Rough figures, taken from calculations and perturbed at random.

Based on approximate r2SCAN meta-GGA, the ΔE for solute transfer (bulk GaN → bulk Al0.25Ga0.75N) for Mg substituting for Al or Ga at the Al0.25Ga0.75N/GaN(0001) interface (impurity sheet density 2.85×10¹⁴ cm⁻²) is estimated at 0.01 eV.
What does approximate HSE06 hybrid DFT give for the ΔE for solute transfer (bulk GaN → bulk In0.25Ga0.75N) of Be substituting for Ga or In at the In0.25Ga0.75N/GaN(0001) interface (impurity sheet density 2.85×10¹⁴ cm⁻²)? -0.25 eV.
For a system consisting of Mn in place of Ga or In at the interface of In0.25Ga0.75As on GaAs(001) (1.56×10¹⁴ per cm²), the approximate r2SCAN meta-GGA ΔE for solute transfer (bulk GaAs → bulk In0.25Ga0.75As) is -0.28 eV.
For a system consisting of Bi_Ge or Bi_Si at the Ge/Si(110) interface (impurity sheet density 1.59×10¹⁴ cm⁻²), the approximate HSE06 hybrid DFT partition energy ΔE_part (in Ge relative to in Si) is about -0.1 eV.
If approximate r2SCAN meta-GGA is used for Si0.5Ge0.5 on (001) Si with Pb substitution for either Ge or Si at the interface (impurity sheet density 1.69×10¹⁴ cm⁻²) (remark: the alloy is an ordered stand-in), the resulting partition energy in Si0.5Ge0.5 relative to Si is -0.09 eV.
If you need the ΔE for solute transfer (bulk GaAs → bulk In0.5Ga0.5P) for O substituting for As or P at the In0.5Ga0.5P/GaAs(001) interface (impurity sheet density 1.56×10¹⁴ cm⁻²), approximate HSE06 hybrid DFT gives -0.48 eV.
The ΔE for solute transfer (bulk InP → bulk In0.5Al0.5As) that approximate HSE06 hybrid DFT assigns to Sc in place of Al or In at the interface of In0.5Al0.5As on InP(001) (1.43×10¹⁴ per cm²) is 0.0 eV.
Density functional theory with approximate HSE06 hybrid DFT puts the partition energy in Si0.5Ge0.5 relative to Si for Pb in place of Ge or Si at the interface of Si0.5Ge0.5 on Si(110) (1.19×10¹⁴ per cm²) (remark: the alloy is an ordered stand-in) at about 0.00 eV.
Here the dopant energy in bulk Si relative to bulk Si0.75Ge0.25 for interstitial Na at the Si/Si0.75Ge0.25(001) interface (impurity sheet density 1.66×10¹⁴ cm⁻²) (remark: the alloy is an ordered stand-in) is given by approximate r2SCAN meta-GGA as 0.16 eV.
Approximate r2SCAN meta-GGA | Si0.75Ge0.25 on (001) Si with N substitution for either Ge or Si at the interface (impurity sheet density 1.69×10¹⁴ cm⁻²) (remark: another sort of site lies lower; the alloy is an ordered stand-in; a nearly equal site gives another shift) | partition energy in Si0.75Ge0.25 relative to Si | -0.20 eV
Within approximate r2SCAN meta-GGA, the ΔE for solute transfer (bulk GaAs → bulk In0.5Ga0.5P) for Bi substituting for As or P at the In0.5Ga0.5P/GaAs(001) interface (impurity sheet density 1.56×10¹⁴ cm⁻²) comes to 0.19 eV.
The approximate r2SCAN meta-GGA data give the ΔE for solute transfer (bulk GaAs → bulk Al0.5Ga0.5As) for Al0.5Ga0.5As on (001) GaAs with P substitution for As at the interface (impurity sheet density 1.56×10¹⁴ cm⁻²) as about 0.08 eV.
Method: approximate HSE06 hybrid DFT; property: ΔE for solute transfer (bulk In0.5Ga0.5P → bulk In0.5Al0.5P); structure: Mn replacing Al, Ga or In at the interface of In0.5Al0.5P grown on (001) In0.5Ga0.5P (impurity sheet density 1.55×10¹⁴ cm⁻²); value: about 0.2 eV.
The approximate HSE06 hybrid DFT prediction for the dopant energy in bulk Si relative to bulk Si0.75Ge0.25 of Na as an interstitial at the interface of Si on Si0.75Ge0.25(001) (1.66×10¹⁴ per cm²) (remark: the alloy is an ordered stand-in) is about 0.15 eV.
